Estimates, from a fitted model

Table. ML-estimated volume modulus [GPa].
As₀.₉₈P₀.₀₂ = 36.2
Ga₁₂MnEr₄ = 87
Ta₀.₈₈W₀.₁₂B = 313
La4RhAl = 48.1
hexagonal Ga₂Mo₂Ge (P6₃/mmc) = 144
Pd₂BaBrF₅ = 45.5
Ga₁.₆₅Fe₀.₃₅O₃ = 198
Y₂BaO₄ = 119
PtMn₄ = 122
AlPr₀.₀₃Fe₀.₉₇ = 153
HfC₀.₁₈₈N₀.₇₅₂ = 270
CaAsH₃S₄ = 25.1
BaCa(SH)₄·H₂S = 21.5
PrFe₃B₃.₄Co₀.₆O₁₂ = 168
RuNdBr₆ = 16.3
cubic CuMg₂H₆ (Fm3̄m) = 51
Sr3As2O8 = 82
CrGe2 = 118
TeF2 = 26.2
CuSbIn2 = 59
tetragonal PrAlO (I4₁md) = 98
Ge₀.₅Si₀.₅C₁.₀₁₇B₀.₀₁₅ = 201
Fe₆O = 152
TiSCl = 25.3